The following values are all machine-learning estimates of the named functional's results, rather than calculations or measurements. Some random noise has been added.

Density functional theory with ML-DFT (r2SCAN) puts the interfacial work of separation for Fe(110) on Pt-terminated delafossite-structured PtCoO2(0001) with a sheet density of 2.9e14 B atoms per cm² where the two meet (remark: not checked against measurements) at about 5.1 J/m².
Checked the ML-DFT (r2SCAN) segregation energy (dopant energy at the best interface site minus that inside the semiconductor) for the Cr (bcc)/Si(111) heterointerface hosting Zn occupying one Si site (remark: an idealized interface) and got -1.6 eV.
For the incremental interstitial binding energy for the complex formed when a single Ta interstitial joins a vacant site bordered by three Sb in substitutional positions in germanium (remark: all defects neutral), the ML-hybrid DFT (HSE06) value is 2.0 eV.
[ML-hybrid DFT (HSE06)] The complex binding energy for neutral defects (positive if bound) for the complex formed by Mo on the La site and Bi on the O site (Mo$_{\mathrm{La}}$–Bi$_{\mathrm{O}}$) in rhombohedral perovskite LaAlO$_{3}$ is about 3.7 eV.
The relaxed work of separation (cost per unit area of detaching the film, with the impurity on the more favourable face) obtained with ML-r2SCAN+rVV10 for the TiN(001)/TiSi-terminated Mn5Si3-structured Ti5Si3(0001) junction incorporating O at a coverage of 1/4 ML (remark: this method has passed no lab check, and failed one on pairs that react) is 1.7 J/m².
The ML-DFT (r2SCAN) result for the segregation energy (dopant energy at the best interface site minus that inside the semiconductor) of Sn on a host lattice site at the buried interface of a-SnO2-covered Si(100) (remark: an idealized interface; a learned potential made the glass) is 0.0 eV.
The ML-DFT (r2SCAN) prediction for the dopant segregation energy (positive if the dopant prefers the semiconductor interior to every interface site) of N at an interstitial site at the plane of contact between La (fcc) and Ge(100) (remark: an idealized interface) is -4.40 eV.
According to ML-r2SCAN+rVV10, the relaxed separation energy per unit area for the Sb(0001)/TaN-terminated ε-Fe2N-structured Ta2N(-12-11) interface after the addition of 2.9e14 atoms/cm² of Mg (remark: this method has passed no lab check, and failed one on pairs that react) equals about 1.6 J/m².
Entry for Mo at an interstitial site added to a vacancy decorated with one P on adjacent substitutional sites in silicon-I: ML-hybrid DFT (HSE06) capture energy (drop in energy on adding one neutral interstitial to the neutral cluster) = about 3.20 eV.
For reference, the ML-r2SCAN+rVV10 relaxed adhesion energy (work per area to split the interface, minimized over which surface keeps the impurity) for a film of Cu(111) on orthorhombic perovskite-structured NaTaO3(010) with F at 12.3 atoms per nm² at the interface (remark: this method failed a lab check: a work of adhesion's change between two substrates) is 0.92 J/m².
